Surrogate-model predictions

1. Mo2B (001) on cubic ZnS (100): surrogate r2SCAN+rVV10 (remark: this method failed a lab check: work of separation) work of separation 2.81 J/m²
2. SrHCl (001) on KNiF3 (100): surrogate r2SCAN+rVV10 work of separation 0.59 J/m²
3. Fm-3m NaBr(100) on R-3m KErS2(0001): surrogate r2SCAN+rVV10 work of separation 0.21 J/m²
4. NiAs (10-11) on V3B4 (112): surrogate r2SCAN+rVV10 work of separation 3.06 J/m²